(Pm,B)O_x-inserted amorphous SiO2/HfO2 (inserted cations: 75% Pm, 25% B) / ML-r2SCAN (remark: a learned potential made the glass; this method failed a lab check; the HfO2 is largely crystalline) / change in threshold voltage: -0.450 V
PuMgZn15Rh3 (space group Amm2) / ML-r2SCAN / ω_p: 2.86 eV
AcCl3 (space group P63/m), interstitial Li / ML-DD-RSH-CAM (remark: further charges may be stable) / ε(0/+) − E_v: 7.10 eV
intermetallic Hf4Zr2In5 (space group P2/m, no. 10) / ML-r2SCAN / ω_p: 2.77 eV
amorphous Si0.65Al0.29Y0.06O1.01N0.54 / ML-r2SCAN (remark: a learned potential made the glass) / formation energy E_f: -2.29 eV atom⁻¹
SiGe (25% Ge)/GeSn (9.375% Sn) heterojunction on Ge(110) / ML-HSE06+SOC (remark: this method failed a lab check) / electron barrier from the first layer into the second layer: 0.19 eV
ZrW2GeN (space group Cmcm, no. 63) / ML-PBEsol / compression modulus: 246 GPa
Ca4BiSb7Pt8 (10-12) surface (space group P-6m2, no. 187) / ML-r2SCAN / surface formation energy: 0.62 J m-2
fcc Al, Zn in dilute solid solution / ML-r2SCAN / solution enthalpy referenced to the pure solute element: 0.18 eV
Mg3Sr gate on a-HfO2 / ML-r2SCAN (remark: a learned potential made the glass) / unrelaxed work of separation: 2.09 J m-2
cubic titanium nitride (100)/cubic gallium antimonide (111)B Schottky contact, lattice match 2 / ML-r²SCAN+rVV10 with HSE06 band edges (remark: this method failed a lab check) / E_c − E_F at the interface: 0.59 eV
amorphous HfO2–ZrO2–La2O3 (93.9 mol% HfO2, 5.1 mol% ZrO2, 1 mol% La2O3) / ML-r2SCAN (remark: a learned potential made the glass) / low-frequency dielectric constant: 19.6
VFe2SbPt2O12 (space group P-1, no. 2) / ML-r2SCAN / hole effective mass: 2.83 m_e
YZnSbO (021) surface (space group C2/m, no. 12), from the bulk band edges / ML-r2SCAN / ionization energy: 3.77 eV
Li8Mn3Cr(PO4)6 (space group P1, no. 1) / ML-r²SCAN+U / estimated E_gap: 2.08 eV
Ga2GeSe (space group I-42d), (102) surface / ML-r2SCAN / ionization energy: 5.02 eV
(Na,Ta)O_x-inserted amorphous SiO2/HfO2 (inserted cations: 75% Na, 25% Ta) / ML-r2SCAN (remark: a learned potential made the glass; this method failed a lab check; the HfO2 is largely crystalline) / change in threshold voltage: -1.332 V
BaCe(PO4)2 (space group P-3, no. 147), at a temperature of 300 K / ML-r2SCAN / κ_L (isotopically pure): 1.43 W/mK
intermetallic TiAl2 (space group Fddd, no. 70) / ML-r2SCAN / room-temperature resistivity: 17.3 μΩ cm
ruthenium arsenide (RuAs4) (space group C2/c, no. 15), (10-1) surface / ML-r2SCAN / r²SCAN adsorption energy of Cl: -0.67 eV
In0.1875Al0.6875Ga0.125N/AlGaN (50% Al) heterojunction on GaN(0001) / ML-HSE06+SOC (remark: this method failed a lab check) / hole barrier from the first layer into the second layer: 0.05 eV
intermetallic FeCo7 (111) surface (space group Fm-3m, no. 225) / ML-RPBE / ΔE_Cl (RPBE): -1.09 eV
amorphous Al69Hf17La14 oxynitride with 83% N / ML-r²SCAN+rVV10 (remark: a learned potential made the glass) / density: 5.13 g/cm3
nickel plutonium fluoride (NiPuF6) (space group R-3, no. 148), (0001) surface, from the bulk band edges / ML-r²SCAN+U / ionization energy: 9.00 eV